# Output of a DFT surrogate (not calculations)

With ML-r2SCAN, we obtain for Ti2Pd2Pt2LiAl [P-4m2] a bulk modulus of 174 GPa.